Machine-learning estimates, not calculations

With surrogate HSE06 hybrid DFT, we obtain for a F–As defect pair (F_i–As_O) in monoclinic hafnium oxide a binding energy (positive if they attract) (As_O(+3) + F_i(-1) → As_O–F_i(+2)) of 2.28 eV.
Calculations on Mg migration by the vacancy mechanism in TiSi2 in Fddd (C54, on Si's site, paired with a vacancy of Si) with ML-predicted r2SCAN meta-GGA yield a migration barrier of 1.43 eV.
With estimated HSE06 hybrid DFT, we obtain for Ca on Al's site next to interstitial N in wurtzite AlN in P63mc a binding energy (positive if they attract) (Fermi level at the conduction band's bottom) of -0.8 eV.
With ML-HSE06 hybrid DFT, we obtain for Hf on Y's site next to Nb on Y's site in cubic Y2O3 in Ia-3 a binding energy (positive if they attract) (Hf_Y(+1) + Nb_Y(+2) → Hf_Y–Nb_Y(+3)) of -0.29 eV.
Calculations on a K–S defect pair (K_i–S_N) in wurtzite gallium nitride in P63mc with ML-HSE06 hybrid DFT yield a binding energy (positive if they attract) (S_N(+1) + K_i(+1) → S_N–K_i(+2)) of -0.45 eV.
With ML-estimated r2SCAN meta-GGA, we obtain for Y migration by the interstitial mechanism in SiO2 in P3221 (α-quartz, charge +3) a migration barrier of 0.58 eV.
Calculations on a S–S defect pair (SC–SC) in 4H-silicon carbide in P63mc with ML-predicted HSE06 hybrid DFT (remark: shallow levels aren't counted) yield a transition level above valence band (+2/+1) of 2.72 eV.
With ML-predicted HSE06 hybrid DFT, we obtain for a Te–Te defect pair (TeP–TeP) in zinc-blende gallium phosphide in F-43m a binding energy (positive if they attract) (Te_P(+1) + Te_P(+1) → Te_P–Te_P(+2)) of -0.41 eV.
Calculations on a Ga–Al defect pair (GaSr–AlSr) in antiferrodistortive strontium titanate with ML-predicted HSE06 hybrid DFT yield a binding energy (positive if they attract) (between neutral defects) of 0.36 eV.
Calculations on a F–Fe defect pair (F_i–Fe_Al) in alpha-alumina with ML-predicted HSE06 hybrid DFT yield a binding energy (positive if they attract) (Fe_Al(0) + F_i(0) → Fe_Al–F_i(0)) of 0.66 eV.
With estimated HSE06 hybrid DFT, we obtain for a vacancy of N next to a vacancy of O in Si2N2O in Cmc21 (remark: shallow levels aren't counted) a transition level above valence band (+3/+1) of 0.7 eV.
Calculations on a F–Ag defect pair (FO–AgGa) in monoclinic gallium oxide with ML-estimated HSE06 hybrid DFT yield a binding energy (positive if they attract) (between neutral defects) of 3.8 eV.
Calculations on migration of the Ge interstitial in monoclinic zirconia (q = -2) with surrogate HSE06 hybrid DFT yield a migration barrier of 1.94 eV.
With estimated HSE06 hybrid DFT, we obtain for S on Si's site next to interstitial Li in diamond cubic Si in Fd-3m a binding energy (positive if they attract) (between neutral defects) of 0.78 eV.
Calculations on a W–In defect pair (WLa–InLa) in hexagonal lanthanum oxide with ML-HSE06 hybrid DFT (remark: shallow levels aren't counted) yield a transition level below conduction band (+3/+2) of 2.47 eV.
With ML-HSE06 hybrid DFT, we obtain for an Y–Mo defect pair (YCd–MoCd) in zinc-blende cadmium telluride (remark: shallow levels aren't counted) a transition level below conduction band (+2/+1) of 1.03 eV.
With ML-predicted HSE06 hybrid DFT, we obtain for a Si–Li defect pair (SiB–LiB) in hexagonal boron nitride a binding energy (positive if they attract) (Li_B(-2) + Si_B(0) → Li_B–Si_B(-2)) of 0.82 eV.
Calculations on a Cr–La defect pair (Cr_i–La_Zn) in zinc-blende ZnSe with surrogate HSE06 hybrid DFT yield a binding energy (positive if they attract) (La_Zn(+1) + Cr_i(+1) → La_Zn–Cr_i(+2)) of -0.21 eV.
Calculations on a K–S defect pair (K_i–S_Ge) in diamond-cubic germanium in Fd-3m with ML-HSE06 hybrid DFT (remark: shallow levels aren't counted) yield a transition level above valence band (+1/0) of 0.74 eV.
With ML-estimated HSE06 hybrid DFT, we obtain for a Ti–Cl defect pair (TiGe–ClO) in quartz-type germanium dioxide a binding energy (positive if they attract) (Cl_O(+1) + Ti_Ge(0) → Cl_O–Ti_Ge(+1)) of 0.25 eV.
With ML-predicted r2SCAN meta-GGA, we obtain for migration of the H interstitial in rhombohedral lithium tantalate (q = -1) a migration barrier of 0.76 eV.
Calculations on migration of the Si interstitial in zinc-blende gallium arsenide (q = +1) with ML-predicted HSE06 hybrid DFT yield a migration barrier of 0.86 eV.
Calculations on Mg migration by the vacancy mechanism in Ta in Im-3m (bcc, on Ta's site, paired with a vacancy of Ta) with ML-r2SCAN meta-GGA yield a migration barrier of 0.75 eV.
Calculations on Al on Zn's site next to Zr on Ga's site in InGaZnO4 in P2/m (an ordered alloy) with surrogate HSE06 hybrid DFT yield a binding energy (positive if they attract) (Al_Zn(+1) + Zr_Ga(+1) → Al_Zn–Zr_Ga(+2)) of -0.23 eV.